crystal & functional & remark & hole barrier from the first layer into the second [eV] \\
\hline
SrTi$_{0.5}$Zr$_{0.5}$O$_3$–Pb$_{0.5}$Sr$_{0.5}$ZrO$_3$ heterointerface on BiIn$_{0.75}$Lu$_{0.25}$O$_3$(001) & an ML model of a dielectric-dependent hybrid + SOC & this method failed a lab check & -0.88 \\
KSb$_{0.5}$Ta$_{0.5}$O$_3$–Na$_{0.5}$K$_{0.5}$NbO$_3$ heterointerface on PbHfO$_3$(001) & an ML model of a dielectric-dependent hybrid + SOC & this method failed a lab check & -0.49 \\
Pb$_{0.5}$Sr$_{0.5}$ZrO$_3$–SrSnO$_3$ heterointerface on PbSn$_{0.75}$Ti$_{0.25}$O$_3$(001) & an ML model of a dielectric-dependent hybrid + SOC & this method failed a lab check & 1.54 \\
β-AlGaO$_3$–β-Ga$_{0.5}$Al$_{1.5}$O$_3$ heterointerface on β-Al$_{0.5}$In$_{0.25}$Ga$_{1.25}$O$_3$(001) & an ML model of a dielectric-dependent hybrid + SOC & this method failed a lab check & 0.18 \\
LaSc$_{0.25}$Ga$_{0.75}$O$_3$–CaHfO$_3$ heterointerface on SrTiO$_3$(001) & an ML model of a dielectric-dependent hybrid + SOC & this method failed a lab check & 0.34 \\
AgTa0.75Nb0.25O3/Ba0.5Pb0.5Zr0.5Ge0.5O3 on SrTiO3(001) & an ML model of a dielectric-dependent hybrid + SOC & this method failed a lab check & 0.11 \\
β-AlIn0.25Ga0.75O3/β-Al0.5In0.5GaO3 on β-AlIn0.5Ga0.5O3(001) & an ML model of a dielectric-dependent hybrid + SOC & this method failed a lab check & -0.31 \\
AgNb0.5Sb0.5O3/SrSnO3 on SrHf0.25Ti0.75O3(001) & an ML model of a dielectric-dependent hybrid + SOC & this method failed a lab check & 1.14 \\
β-In$_{0.5}$Al$_{1.5}$O$_3$–β-Al$_{0.5}$In$_{0.25}$Ga$_{1.25}$O$_3$ heterointerface on β-Al$_{0.25}$Ga$_{1.75}$O$_3$(010) & an ML model of a dielectric-dependent hybrid + SOC & this method failed a lab check & -0.33 \\
Ba$_{0.5}$Sr$_{0.5}$Sn$_{0.25}$Ge$_{0.75}$O$_3$–Pb$_{0.5}$Sr$_{0.5}$HfO$_3$ heterointerface on Ba$_{0.5}$Sr$_{0.5}$Sn$_{0.25}$Ti$_{0.75}$O$_3$(001) & an ML model of a dielectric-dependent hybrid + SOC & this method failed a lab check & -0.87 \\
PbTi$_{0.25}$Zr$_{0.75}$O$_3$–PbZrO$_3$ heterointerface on SrSnO$_3$(001) & an ML model of a dielectric-dependent hybrid + SOC & this method failed a lab check & 0.05 \\
SrSnO$_3$–SrZrO$_3$ heterointerface on Ba$_{0.5}$Pb$_{0.5}$TiO$_3$(001) & an ML model of a dielectric-dependent hybrid + SOC & this method failed a lab check & -0.23 \\
LaInO$_3$–SrHfO$_3$ heterointerface on KNbO$_3$(001) & an ML model of a dielectric-dependent hybrid + SOC & this method failed a lab check & 0.72 \\
SrSn$_{0.25}$Zr$_{0.75}$O$_3$–BaSnO$_3$ heterointerface on KTaO$_3$(001) & an ML model of a dielectric-dependent hybrid + SOC & this method failed a lab check & 0.05 \\
β-Ga$_{1.5}$Al$_{0.5}$O$_3$–β-In$_{0.5}$Al$_{1.5}$O$_3$ heterointerface on β-AlGaO$_3$($\bar{2}$01) & an ML model of a dielectric-dependent hybrid + SOC & this method failed a lab check & -0.06 \\
LaInO$_3$–Pb$_{0.5}$Sr$_{0.5}$HfO$_3$ heterointerface on PbZr$_{0.5}$Hf$_{0.5}$O$_3$(001) & an ML model of a dielectric-dependent hybrid + SOC & this method failed a lab check & -0.56 \\
β-Al0.75Ga1.25O3/β-Al1.25Ga0.75O3 on β-Ga2O3(001) & an ML model of a dielectric-dependent hybrid + SOC & this method failed a lab check & 0.14 \\
Ca$_{0.5}$Sr$_{0.5}$TiO$_3$–KTaO$_3$ heterointerface on NaTaO$_3$(001) & an ML model of a dielectric-dependent hybrid + SOC & this method failed a lab check & 0.45 \\
NaNbO$_3$–CaZrO$_3$ heterointerface on SrTiO$_3$(001) & an ML model of a dielectric-dependent hybrid + SOC & this method failed a lab check & 0.29 \\
BaSnO$_3$–LaSc$_{0.75}$Al$_{0.25}$O$_3$ heterointerface on BaHf$_{0.5}$Ti$_{0.5}$O$_3$(001) & an ML model of a dielectric-dependent hybrid + SOC & this method failed a lab check & -0.61 \\
SrTi$_{0.5}$Zr$_{0.5}$O$_3$–SrSn$_{0.5}$Hf$_{0.5}$O$_3$ heterointerface on SrTiO$_3$(001) & an ML model of a dielectric-dependent hybrid + SOC & this method failed a lab check & 0.54 \\
KTaO$_3$–Pb$_{0.5}$Ca$_{0.5}$HfO$_3$ heterointerface on LaScO$_3$(001) & an ML model of a dielectric-dependent hybrid + SOC & this method failed a lab check & -0.99 \\
β-Al0.25In0.5Ga1.25O3/β-Al0.25Ga1.75O3 on β-Ga2O3(−201) & an ML model of a dielectric-dependent hybrid + SOC & this method failed a lab check & 0.38 \\
Pb$_{0.5}$Ba$_{0.5}$HfO$_3$–YInO$_3$ heterointerface on K$_{0.5}$Ag$_{0.5}$TaO$_3$(001) & an ML model of a dielectric-dependent hybrid + SOC & this method failed a lab check & 0.34 \\